Estimated by a model fitted to DFT

Compound  Functional  Remark  Work of separation (WoS) [J m-2]
V(110) bonded to MoC(10−10)  surrogate r²SCAN+rVV10  this method has passed no lab check, and failed one on pairs that react  6.78
Pb(001) bonded to β-gallia-type Al$_2$O$_3$(100)  surrogate r²SCAN+rVV10  this method failed a lab check: a work of adhesion's change between two substrates  0.36